A fitted model's guesses for known or invented materials (not calculations)

ScMnAl<sub>4</sub> intermetallic (space group P4<sub>2</sub>/nmc, #137) / ML-r2SCAN meta-GGA / direction-averaged coefficient of linear thermal expansion (CLTE) at room temperature: 13.4 10⁻⁶/K